Surrogate-model predictions

ML-predicted r2SCAN+rVV10 predicts that Ti(0001) on SnO(001) (litharge structure) (remark: this method failed a lab check: a work of adhesion's change between two substrates) has a W_sep of 1.49 J/m².
ML-predicted r2SCAN+rVV10 predicts that tetragonal MnGa(001) grown on SnSe(100) (Pnma) (remark: this method failed a lab check: work of separation) has a W_sep of 1.56 J/m².
ML-predicted r2SCAN+rVV10 predicts that tetragonal CuAl2(110) grown on trigonal Li2CeP2(0001) (remark: this method failed a lab check: work of separation) has a W_sep of 1.06 J/m².
ML-predicted r2SCAN+rVV10 predicts that Fm-3m Ir2P(111) on Pm-3m TmTl(111) has a W_sep of 3.29 J/m².
ML-predicted r2SCAN+rVV10 gives P6/mmm VB2(10-12) on R-3m LiPb(11-20) a W_sep of 2.33 J/m².
ML-predicted r2SCAN+rVV10 gives monoclinic Ir4Si5(001) grown on Fe2P-type Pd2Si(11-21) a W_sep of 2.9 J/m².
ML-predicted r2SCAN+rVV10 predicts that tetragonal Ti2N(110) grown on monoclinic CoGe(110) has a W_sep of 4.17 J/m².
ML-predicted r2SCAN+rVV10 gives B2 SmRh(110) grown on cubic ZnTe(110) (remark: this method failed a lab check: work of separation) a W_sep of 1.52 J/m².
ML-predicted r2SCAN+rVV10 predicts that Fd-3m YPt2(100) on Pm-3n Nb3Sn(110) has a W_sep of 3.93 J/m².
ML-predicted r2SCAN+rVV10 gives the TiAl(101)–Sr2TiO4(001) (K2NiF4 type) interface (remark: this method failed a lab check: a work of adhesion's change between two substrates) a W_sep of 1.26 J/m².
ML-predicted r2SCAN+rVV10 gives cubic MgAu(110) grown on hexagonal CdSe(10-10) (remark: this method failed a lab check: work of separation) a W_sep of 0.86 J/m².
ML-predicted r2SCAN+rVV10 predicts that P6/mmm TiB2(10-12) on Cmcm FeAl6(100) has a W_sep of 3.35 J/m².
ML-predicted r2SCAN+rVV10 gives cubic ScPt(110) grown on cubic AgBr(100) (remark: this method failed a lab check: work of separation) a W_sep of 1.4 J/m².
ML-predicted r2SCAN+rVV10 predicts that Pnma LaYO3(110) on P63/mmc K3Sb(10-10) has a W_sep of 0.76 J/m².
ML-predicted r2SCAN+rVV10 predicts that hexagonal Mo2GaC(0001) grown on hexagonal YSF(10-10) (remark: this method failed a lab check: work of separation) has a W_sep of 1.46 J/m².
ML-predicted r2SCAN+rVV10 gives cubic Laves phase MgCu2(100) grown on hexagonal Ti2InN(0001) a W_sep of 3.45 J/m².